Formula	Symmetry	Functional	Phonon free energy F_ph(1000 K) [meV per atom]
H1 O5 P1 Y2	P1̄	ML-r²SCAN	-144
Cr2 Mo1 S6 W1	P1	ML-r²SCAN+U	-282